Rough figures, taken from calculations and perturbed at random

* sapphire (Al2O3), one O atom in an interstitial position adjacent to one Cl atom in place of a host O atom: approximate HSE06 (remark: Cl_O–O_i(+5) can rearrange into a lower defect; Cl_O–O_i(+5) has rearranged away from the named sites; Cl_O–O_i(+5) may not be converged) ε(+5/+2) − E_V 0.11 eV